Machine-learning estimates, not calculations

ML-predicted r2SCAN+rVV10 run on Pm-3m YPt3 (111) on top of P41212 silica (101) (remark: this method failed a lab check: work of separation) finished: work of separation = 2.49 J/m²